# Learned estimates of DFT results for real and hypothetical materials (not calculations)

When SrMgAl3In (space group P321) is calculated with ML-DFT-r2SCAN, the estimated electronic band gap is 0.00 eV.

We ran an ML model of a dielectric-dependent hybrid + SOC on β-AlIn0.25Ga0.75O3/β-In0.25Ga1.75O3 on β-Al1.5Ga0.5O3(001) (remark: this method failed a lab check) and found that its valence-band edge of the first layer above that of the second layer is -0.16 eV.